Machine-learning estimates, not calculations

Q: What does ML-r2SCAN+rVV10 give for YNi2(110) (Fd-3m) on top of AlAsO4(01-12) (P3121) (remark: this method failed a lab check: work of separation)?
A: The work of separation (WoS) is 3.08 J/m².

Q: What does ML-r2SCAN+rVV10 give for Pmmn Cu3Al(100) on P63/mcm Ti5Si3(10-10)?
A: The work of separation (WoS) is 3.44 J/m².